Compound	Space group	Functional	Magnetization [T]
Co3Te4I2	P-3m1, no. 164	ML-r²SCAN	0.02